According to ML-r2SCAN with HSE06's shift, Se-Ge-Ga-As glass (25 at.% Ge, 19 at.% Ga and 11 at.% As, balance Se) (remark: a learned potential made the glass; this method failed a lab check) has a predicted Tauc gap of 1.02 eV. According to ML-r2SCAN with HSE06's shift, hafnium scandium titanium oxide glass (Sc/(Hf+Sc+Ti) = 0.21, Ti/(Hf+Sc+Ti) = 0.17) (remark: a learned potential made the glass; this method failed a lab check) has a predicted Tauc gap of 4.39 eV. At the ML-r2SCAN with HSE06's shift level, amorphous Sr57Zr29Hf14 oxide (remark: a learned potential made the glass; this method failed a lab check) shows a predicted Tauc gap of 5.10 eV. According to ML-r2SCAN with HSE06's shift, amorphous Ag72Nb28 oxide (remark: a learned potential made the glass; this method failed a lab check) has a predicted Tauc gap of 2.74 eV. According to ML-r2SCAN with HSE06's shift, Se-Sb-Te-S glass (40 at.% Sb, 11 at.% Te and 8 at.% S, balance Se) (remark: a learned potential made the glass; this method failed a lab check) has a predicted Tauc gap of 1.20 eV. According to ML-r2SCAN with HSE06's shift, zirconium silicon strontium oxide glass (Si/(Zr+Si+Sr) = 0.22, Sr/(Zr+Si+Sr) = 0.05) (remark: a learned potential made the glass; this method failed a lab check) has a predicted Tauc gap of 5.29 eV. According to ML-r2SCAN with HSE06's shift, phosphorus boron bismuth oxide glass (B/(P+B+Bi) = 0.3, Bi/(P+B+Bi) = 0.29) (remark: a learned potential made the glass; this method failed a lab check) has a predicted Tauc gap of 4.75 eV. At the ML-r2SCAN with HSE06's shift level, tantalum scandium oxide glass (Sc/(Ta+Sc) = 0.39) (remark: a learned potential made the glass; this method failed a lab check) shows a predicted Tauc gap of 4.83 eV. According to ML-r2SCAN with HSE06's shift, SiWON glass (31.9 at.% Si, 2.4 at.% W, 55.2 at.% O and 10.5 at.% N) (remark: a learned potential made the glass; this method failed a lab check) has a predicted Tauc gap of 4.58 eV. At the ML-r2SCAN with HSE06's shift level, amorphous Ta77Pb13Ge6Ti4 oxide (remark: a learned potential made the glass; this method failed a lab check) shows a predicted Tauc gap of 4.45 eV. According to ML-r2SCAN with HSE06's shift, SiAlON glass (32.3 at.% Si, 7.1 at.% Al, 31.5 at.% O and 29.1 at.% N) (remark: a learned potential made the glass; this method failed a lab check) has a predicted Tauc gap of 5.24 eV. At the ML-r2SCAN with HSE06's shift level, CaYAlON glass (29.4 at.% Ca, 15.2 at.% Y, 2.8 at.% Al, 44.7 at.% O and 7.9 at.% N) (remark: a learned potential made the glass; this method failed a lab check) shows a predicted Tauc gap of 3.38 eV. At the ML-r2SCAN with HSE06's shift level, amorphous Si67Mo33 oxynitride with 40% N (remark: a learned potential made the glass; this method failed a lab check) shows a predicted Tauc gap of 3.39 eV. At the ML-r2SCAN with HSE06's shift level, amorphous Si46B38Al16 oxide (remark: a learned potential made the glass; this method failed a lab check) shows a predicted Tauc gap of 7.49 eV. According to ML-r2SCAN with HSE06's shift, aluminum silicon yttrium boron oxide glass (Si/(Al+Si+Y+B) = 0.26, Y/(Al+Si+Y+B) = 0.23, B/(Al+Si+Y+B) = 0.18) (remark: a learned potential made the glass; this method failed a lab check) has a predicted Tauc gap of 6.42 eV. According to ML-r2SCAN with HSE06's shift, NaNbGeScON glass (24.4 at.% Na, 10.5 at.% Nb, 7.2 at.% Ge, 5.7 at.% Sc, 34 at.% O and 18.3 at.% N) (remark: a learned potential made the glass; this method failed a lab check) has a predicted Tauc gap of 3.52 eV. According to ML-r2SCAN with HSE06's shift, lead zinc bismuth oxide glass (Zn/(Pb+Zn+Bi) = 0.35, Bi/(Pb+Zn+Bi) = 0.23) (remark: a learned potential made the glass; this method failed a lab check) has a predicted Tauc gap of 2.77 eV. At the ML-r2SCAN with HSE06's shift level, Sb-Ge-Ag-Se glass (26 at.% Ge, 26 at.% Ag and 10 at.% Se, balance Sb) (remark: a learned potential made the glass; this method failed a lab check) shows a predicted Tauc gap of 0.27 eV. According to ML-r2SCAN with HSE06's shift, tantalum zirconium hafnium oxide glass (Zr/(Ta+Zr+Hf) = 0.31, Hf/(Ta+Zr+Hf) = 0.14) (remark: a learned potential made the glass; this method failed a lab check) has a predicted Tauc gap of 4.78 eV. According to ML-r2SCAN with HSE06's shift, amorphous Ge34Te41Se25 (remark: a learned potential made the glass; this method failed a lab check) has a predicted Tauc gap of 0.72 eV. According to ML-r2SCAN with HSE06's shift, silicon germanium tantalum oxide glass (Si0.78Ge0.14Ta0.08O2.04) (remark: a learned potential made the glass; this method failed a lab check) has a predicted Tauc gap of 6.02 eV. According to ML-r2SCAN with HSE06's shift, S-P glass (32 at.% P, balance S) (remark: a learned potential made the glass; this method failed a lab check) has a predicted Tauc gap of 2.75 eV. At the ML-r2SCAN with HSE06's shift level, SiTaON glass (24.2 at.% Si, 11.4 at.% Ta, 39.3 at.% O and 25.1 at.% N) (remark: a learned potential made the glass; this method failed a lab check) shows a predicted Tauc gap of 3.68 eV. According to ML-r2SCAN with HSE06's shift, amorphous N47Zr27Hf17Ti9 oxynitride with 30% N (remark: a learned potential made the glass; this method failed a lab check) has a predicted Tauc gap of 3.35 eV. According to ML-r2SCAN with HSE06's shift, zirconium lanthanum scandium oxide glass (Zr0.76La0.19Sc0.05O1.88) (remark: a learned potential made the glass; this method failed a lab check) has a predicted Tauc gap of 5.17 eV. According to ML-r2SCAN with HSE06's shift, lanthanum lithium oxide glass (La0.81Li0.19O1.31) (remark: a learned potential made the glass; this method failed a lab check) has a predicted Tauc gap of 4.79 eV. According to ML-r2SCAN with HSE06's shift, amorphous Ge37Sb19Se44 (remark: a learned potential made the glass; this method failed a lab check) has a predicted Tauc gap of 0.66 eV. At the ML-r2SCAN with HSE06's shift level, Se-Sb-Cr glass (39 at.% Sb and 8 at.% Cr, balance Se) (remark: a learned potential made the glass; this method failed a lab check) shows a predicted Tauc gap of 1.21 eV. At the ML-r2SCAN with HSE06's shift level, amorphous Al46Hf40Ni14 oxide (remark: a learned potential made the glass; this method failed a lab check) shows a predicted Tauc gap of 4.99 eV. At the ML-r2SCAN with HSE06's shift level, silicon lanthanum potassium oxide glass (La/(Si+La+K) = 0.17, K/(Si+La+K) = 0.09) (remark: a learned potential made the glass; this method failed a lab check) shows a predicted Tauc gap of 6.51 eV. At the ML-r2SCAN with HSE06's shift level, germanium gallium aluminum oxide glass (Ga/(Ge+Ga+Al) = 0.18, Al/(Ge+Ga+Al) = 0.15) (remark: a learned potential made the glass; this method failed a lab check) shows a predicted Tauc gap of 4.28 eV. According to ML-r2SCAN with HSE06's shift, SiAlCaON glass (26.5 at.% Si, 7.8 at.% Al, 4.7 at.% Ca, 43.9 at.% O and 17.1 at.% N) (remark: a learned potential made the glass; this method failed a lab check) has a predicted Tauc gap of 5.59 eV.